Machine-learning estimates for real and hypothetical materials (not calculations):

formula; space group; case; theory; remark; result
Ti3Au2SnAl6; P4/mmm; -; ML-r2SCAN+rVV10; -; predicted VBM–CBM gap 0.00 eV
LiSH·H2O; C2/m; (100) surface; ML-r2SCAN+rVV10; -; ionisation energy 5.72 eV
MoO2(100) with a Zn(0001) overlayer; -; -; ML-r2SCAN+rVV10; this method failed a lab check; ideal work of separation (W_sep) 0.87 J/m2
AuCu on CdS(000-1); -; -; ML-DFT-r2SCAN; -; interfacial energy 0.71 J/m2
MgO(001) with a Zn(0001) overlayer; -; -; ML-r2SCAN+rVV10 with HSE06 band edges; -; n-type Schottky barrier 3.57 eV
PtCoO2(11−20) with an In(101) overlayer; -; -; ML-r2SCAN+rVV10; this method failed a lab check; ideal work of separation (W_sep) 1.97 J/m2
monoclinic NaInSeS; Cc; -; ML-r2SCAN and r2SCAN+rVV10; -; ε(0) 7.7
MoSi2(101) [I4/mmm]/SnS2(0001) [P-3m1]; -; -; ML-r2SCAN+rVV10; this method failed a lab check; separation work 1.02 J/m2